# Learned estimates of DFT results for possibly hypothetical materials (not simulated directly)

| Formula | Space group | Case | Theory | Remark | Result |
|---|---|---|---|---|---|
| amorphous SiO2/HfO2 with an oxide layer of 75% Ac and 25% Sr | - | - | ML-r2SCAN meta-GGA | a learned potential made the glass; this method failed a lab check; the HfO2 is largely crystalline | threshold-voltage change (ΔVTH) -0.756 V |
| crystalline NbZrN2 on amorphous SiO2 | - | - | ML-r2SCAN meta-GGA | a learned potential made the glass | work of adhesion Wad for rigid separation 0.79 J/m^2 |
| Mg6GeO8 | Fm-3m | Mg migration by the interstitial mechanism, charge: 2, path: the easiest | ML-r²SCAN on a learned potential's paths | - | migration barrier Em 2.76 eV |
| GaLa₅Se₈ | #82 | at 300 K | ML-r²SCAN+rVV10 | - | isotope-pure lattice thermal conductivity (LTC) 0.85 W m⁻¹ K⁻¹ |
| calcium silicon nitride (CaSiN₂) | #33 | - | ML-r2SCAN meta-GGA | - | κL (avg., isotopically pure, 300 K, r2SCAN-BTE) 8.9 W m⁻¹ K⁻¹ |
| InPd₃Rh₂ | #191 | (101̄0)-oriented surface | ML-r2SCAN meta-GGA | - | surface formation energy 1.52 J/m^2 |
| a-Ta-H (35 at.% H, balance Ta, density 2.182 g/cm³) | - | - | ML-r2SCAN meta-GGA | a learned potential made the glass | static dielectric constant 17.1 |
| CrCoAs | P-62m | - | ML-r2SCAN meta-GGA | without LO-TO splitting | maximum zone-center phonon frequency (no LO-TO splitting) 285 1/cm |
| In8As2S9 | P3 | - | ML-r²SCAN+rVV10 | - | static dielectric constant κ 10.5 |
| BaInLuO₄ | #29 | - | ML-HSE06 hybrid DFT | - | optical dielectric constant 3.88 |
| Zr2TaC2 | C2/c | (10-1) surface | ML-RPBE | - | E_ads(O) from RPBE -2.86 eV |
| a-Se-Te-Pb-S (25 at.% Te, 23 at.% Pb and 16 at.% S, balance Se) | - | - | ML-r²SCAN with HSE06's shift | a learned potential made the glass; this method failed a lab check | predicted Tauc gap energy ET 0.91 eV |
| Be3InPS3 | R3m | - | ML-r²SCAN and r²SCAN+rVV10 | - | static dielectric constant κ 8.5 |
| In0.125Al0.0625Ga0.8125As/InAs0.375P0.625 on AlAs0.1875Sb0.8125(001) | - | - | ML-HSE06+SOC | this method failed a lab check | band offset CBM(InAs₀.₃₇₅P₀.₆₂₅) − CBM(In₀.₁₂₅Al₀.₀₆₂₅Ga₀.₈₁₂₅As) 0.08 eV |
| O₆Sb₃Sc | #9 | (010)-oriented surface | ML-r2SCAN meta-GGA | - | ionization energy 5.98 eV |
| LaTe (100) contact on NiO (100) | - | - | ML-r²SCAN+rVV10 with HSE06 band edges | this method failed a lab check | electron barrier height 2.19 eV |
| Al₃BeCo | #63 | - | ML-r2SCAN meta-GGA | - | predicted VBM–CBM gap 0.00 eV |
| Na₂S (111) on rhombohedral Ga₂O₃ (011̄2), fit 2 | - | - | ML-r²SCAN+rVV10 with HSE06 band edges | - | band offset VBM(Na₂S) − VBM(Ga₂O₃) 1.36 eV |
| In₂N₂Sr | #194 | (101̄0)-oriented surface, from the bulk band edges | ML-HSE06 hybrid DFT | - | ionization energy 2.99 eV |
| CaIn2Te2Se2 | P-43m | - | ML-r²SCAN+rVV10 | without LO-TO splitting | maximum zone-center phonon frequency (no LO-TO splitting) 221 1/cm |
| Zr₀.₉La₀.₁O₁.₉₅ deposited on monolayer MoTe₂ | - | - | ML-r²SCAN with hybrid band edges | a learned potential made the glass; this method failed a lab check | band offset CBM(Zr₀.₉La₀.₁O₁.₉₅) − CBM(MoTe₂) 1.59 eV |
| GePb₃Se₄ | #25 | - | ML-r²SCAN+rVV10 | without LO-TO splitting | maximum zone-center phonon frequency (no LO-TO splitting) 160 1/cm |
| Nb3MgO | Pm-3m | (110) surface | ML-r²SCAN+rVV10 | - | surface formation energy 2.13 J/m^2 |
| Ba₂HfO₄ | #55 | substitutional P on the O site | ML-HSE06 hybrid DFT | further charges may be stable | (1-/0) CTL above the VBM 2.49 eV |